Neural-network predictions for possibly hypothetical materials

## MnAl4CrCo6 [P1, #1]
ML-r²SCAN results
imaginary part of the dielectric constant due to interband transitions at 1.25 eV: 25

## Cu4AuSi [Imma, #74]
ML-r²SCAN results
imaginary part of the dielectric constant due to interband transitions at 1.25 eV: 27